Machine-learning estimates, not calculations

Q: What does ML-r²SCAN+rVV10 give for Fm-3m Ir2P(110) on P-43m Cu3VSe4(110) (remark: this method failed a lab check: work of separation)?
A: The work per unit area to separate the interface into two free surfaces is 1.43 J/m².

Q: What does ML-r²SCAN+rVV10 give for tetragonal NbAs(001)/tetragonal SnO(001) (remark: this method failed a lab check: work of separation)?
A: The work per unit area to separate the interface into two free surfaces is 1.92 J/m².

Q: What does ML-r²SCAN+rVV10 give for orthorhombic Ti6Ge5(011)/trigonal BaMg2Bi2(10-11) (remark: this method failed a lab check: work of separation)?
A: The work per unit area to separate the interface into two free surfaces is 1.31 J/m².

Q: What does ML-r²SCAN+rVV10 give for trigonal SiTe2(01-11)/tetragonal TaAs(001)?
A: The work per unit area to separate the interface into two free surfaces is 3.4 J/m².